KYRb₂Br₆ in R3̄m, rhombohedral
functional: ML-HSE06
predicted VBM–CBM gap: 5.5 eV